ML-PBE0 predicts that Zr$_3$YMg$_8$(PO$_4$)$_8$ (No. 143) has a mass density of 3.5 g cm⁻³.
ML-r2SCAN predicts that La3SnAs3Pd4 (Immm) has an ε$_2$^inter(5 eV) of 8.1.
ML-r²SCAN+rVV10 gives Cu$_2$GaTe$_3$ (No. 9) a stiffness matrix element C$_{12}$ of 47 GPa.
ML-r2SCAN gives TiVSn$_6$Pt$_{22}$Rh$_{30}$ (No. 59) a highest spin moment in any atom-centred sphere of 0.7 μB.
ML-r2SCAN predicts that InTbN2 (I-42d) (at 300 K) has a lattice thermal conductivity κ$_l$ in the c direction of 32 W/(m K).
ML-HSE06 predicts that CaCdTe$_2$ (No. 166) has a birefringence magnitude of 0.04.
ML-r²SCAN+rVV10 shifted to the HSE06 gap predicts that Ge$_{10}$H$_{12}$Br$_6$N$_4$O (No. 43) has an ideal solar cell efficiency for a 0.5 μm thick absorber with direct absorption only of 2 %.
ML-r2SCAN gives Os$_7$Si$_8$ (No. 180) a R at λ = 650 nm of 40 %.